Estimates for ideal, clean interfaces

Within ML-estimated r2SCAN+rVV10, a Pt$_3$Sn(111) coating on Mo-terminated rhombohedral MoB2-structured molybdenum diboride (0001) (remark: this method has passed no lab check, and failed one on pairs that react) is found to have a work of separation of 4.15 J/m². strontium pyrotantalate (010) grown on AlInAs$_2$(100) [zincblende (110)] was studied in ML-estimated r2SCAN+rVV10, where its work of separation equals 1.17 J/m².